ML estimates (not first-principles results).

Sn3Sb4 in Fd-3m, S on Sb's site
functional: ML-r²SCAN with HSE06 band edges
remark: further charges may be stable
(+1/0) defect level above the top of the valence band: 0.37 eV

CaO(110) (rock salt structure)/Ir(001) interface
functional: ML-r²SCAN+rVV10 with HSE06 band edges
electron barrier height: 2.49 eV

Pnma BaCu2S2(001) on R-3m RbDyO2(0001)
functional: ML-r²SCAN+rVV10 with HSE06 band edges
remark: 4f levels left out
valence band offset E_v(BaCu2S2) − E_v(RbDyO2): -0.66 eV

amorphous Si-H (37 at.% H, balance Si, ρ = 1.760 g/cm³)
functional: ML-r²SCAN+rVV10
remark: a learned potential made the glass
E: 49.2 GPa

ZrO2/crystalline Tc3MoC4 interface, with 2 O/nm² at the interface
functional: ML-DFT (r2SCAN)
remark: a learned potential made the glass
rigid work of separation: 2.89 J m⁻²

Zn(0001) on Pt2Si(100) (ThH2 structure)
functional: ML-r²SCAN+rVV10
remark: this method failed a lab check
interfacial work of separation: 2.17 J m⁻²

Si(111)–ErAs interface, with segregated Pt
functional: ML-DFT (r2SCAN)
interface energy: 0.24 J m⁻²

monoclinic Cu4Ga2PdSe10 in C2/m
functional: ML-DFT (LDA)
predicted electronic band gap: 0.00 eV